1. tungsten containing dissolved palladium at 600 kelvin: ML-DFT-r2SCAN Gibbs free energy of grain boundary segregation -1.51 eV
2. amorphous Fe59Co10B31 (at.%): ML-DFT-r2SCAN (remark: a learned potential made the glass) mass density 7.27 g cm⁻³
3. amorphous Hf59Y41 oxide: ML-DFT-r2SCAN (remark: a learned potential made the glass) dielectric constant κ (static) 19.3
4. monoclinic Zn2MnSnO6 (#5): ML-r²SCAN+U hole mass 3.6 m_0
5. triclinic Ti2V4IrPdPt5 (#2): ML-DFT-r2SCAN Drude plasma frequency 2.45 eV
6. amorphous Ge15Te32S53: ML-r²SCAN+D3 (remark: a learned potential made the glass) estimated band gap excluding tail states 1.48 eV
7. Ta4Ru4Rh5 (I4/m): ML-DFT-r2SCAN estimated band gap Eg 0.00 eV
8. trigonal LaIrAl5 (#156): ML-PBEsol with spin–orbit coupling bulk resistivity at room temperature 22.5 micro-ohm cm